Learned estimates of DFT results for materials that may not exist

Compound  Symmetry  Theory  Remark  Result
MoNiCdO4  No. 74  ML-r²SCAN+U and HSE06  -  optical dielectric constant 5.09
β-Ga1.25Al0.75O3/β-Ga0.75Al1.25O3 heterojunction, strained to β-AlGaO3 (010)  -  an ML model of a dielectric-dependent hybrid with spin–orbit coupling  this method failed a lab check  electron barrier from the first layer into the second layer 0.55 eV
Pt7PdBr7Cl23  No. 38  ML-r²SCAN+rVV10  -  effective hole mass 5.3 m_e
Pt host with Ti solute at T = 900 K  -  ML-DFT-r2SCAN  -  Gibbs energy of GB segregation 0.04 eV
Ir2NdCa4BaO11  No. 165  ML-DFT-r2SCAN  4f levels left out  predicted E_g 0.00 eV
(0 1 1) Al4Hf2CaSrO12 surface  No. 73  ML-RPBE  -  E_ad of H using RPBE 0.45 eV
Ti2Pd3/In2AsP(001) metal-semiconductor junction  -  ML-DFT-r2SCAN  -  interface energy 0.15 J/m²
(0 0 1) Ag3Co4Fe surface  No. 123  ML-DFT-r2SCAN  -  work function Φ 4.13 eV